Surrogate-model predictions

{"formula": "monoclinic hafnia", "sg": "P2_1/c, No. 14", "case": "Cu_Hf-La_Hf complex", "xc": "ML-HSE06", "remark": "shallow levels aren't counted", "(-/2-) defect level below the bottom of the conduction band [eV]": 4.18}
{"formula": "α-quartz silica", "case": "Y_Si-Na_i complex", "xc": "ML-predicted HSE06", "E_bind for (Y_Si-Na_i)²⁻ formed from Y_Si⁻ + Na_i⁻ (energy released on pairing) [eV]": 0.2}
{"formula": "4H-silicon carbide", "case": "Mn_i diffusion, +2 charge state", "xc": "surrogate HSE06", "migration barrier [eV]": 2.7}
{"formula": "wurtzite GaN", "sg": "P63mc", "case": "Mo on Ga's site next to S on N's site", "xc": "surrogate HSE06", "remark": "shallow levels aren't counted", "(3+/2+) defect level above the top of the valence band [eV]": 0.74}
{"formula": "alpha-aluminum oxide", "sg": "R-3c, No. 167", "case": "Li_Al-Mn_i complex", "xc": "surrogate HSE06", "remark": "shallow levels aren't counted", "(-/2-) defect level below the bottom of the conduction band [eV]": 1.59}
{"formula": "diamond-cubic germanium", "sg": "Fd-3m, No. 227", "case": "Mg_Ge-H_i complex", "xc": "ML-predicted HSE06", "E_bind for (Mg_Ge-H_i)⁻ formed from Mg_Ge²⁻ + H_i⁺ (energy released on pairing) [eV]": 1.1}
{"formula": "sinoite (disilicon dinitride oxide)", "case": "F_O-K_i complex", "xc": "ML-predicted HSE06", "E_bind for E_F at midgap (energy released on pairing) [eV]": 0.37}
{"formula": "wurtzite zinc oxide", "case": "complex formed by a carbon interstitial and a vanadium interstitial", "xc": "ML-estimated HSE06", "E_bind for neutral pair from neutral constituents (energy released on pairing) [eV]": 1.09}
{"formula": "C54 titanium disilicide", "case": "vacancy-assisted diffusion of substitutional ruthenium on silicon sites", "xc": "estimated r2SCAN", "migration barrier [eV]": 1.72}
{"formula": "wurtzite aluminum nitride", "sg": "P6_3mc, No. 186", "case": "Vac_Al-K_i complex", "xc": "estimated HSE06", "E_bind for (Vac_Al-K_i)²⁻ formed from Vac_Al³⁻ + K_i⁺ (energy released on pairing) [eV]": 3.61}
{"formula": "β-gallium(III) oxide", "case": "Al_Ga-As_O complex", "xc": "ML-HSE06", "remark": "shallow levels aren't counted", "(6+/5+) defect level above the top of the valence band [eV]": 0.22}
{"formula": "2H-molybdenum disulphide", "case": "F_S-Si_Mo complex", "xc": "ML-HSE06", "E_bind for (F_S-Si_Mo)⁻ formed from F_S⁰ + Si_Mo⁻ (energy released on pairing) [eV]": 1.41}
{"formula": "beta-silicon nitride", "case": "complex formed by a niobium atom occupying a silicon lattice site and a vanadium interstitial", "xc": "ML-predicted HSE06", "E_bind for (Nb_Si-vanadium_i)⁻ formed from Nb_Si⁻ + vanadium_i⁰ (energy released on pairing) [eV]": 1.74}
{"formula": "rutile (titanium dioxide)", "case": "Sn_Ti-Mn_i complex", "xc": "estimated HSE06", "E_bind for (Sn_Ti-Mn_i)²⁺ formed from Sn_Ti⁰ + Mn_i²⁺ (energy released on pairing) [eV]": 0}
{"formula": "zinc blende gallium antimonide", "case": "Mn_i diffusion, +1 charge state", "xc": "ML-HSE06", "migration barrier [eV]": 0.4}
{"formula": "2H-tungsten diselenide", "case": "Al_W-Si_W complex", "xc": "ML-estimated HSE06", "remark": "shallow levels aren't counted", "(0/-) defect level above the top of the valence band [eV]": 0.28}